monolayer MoTe2 on VSe2 by ML-r²SCAN+rVV10 => work of separation without relaxation 0.34 J m-2
MnV8Cr2Ga [P3] by ML-r²SCAN => ω_p 2.27 eV
PtTe2/N-terminated diamond (001) interface by ML-r²SCAN => interface energy 3.59 J m-2
Y2NiIn8 [P4/mmm], (110) surface by ML-r²SCAN => work function Φ 4.01 eV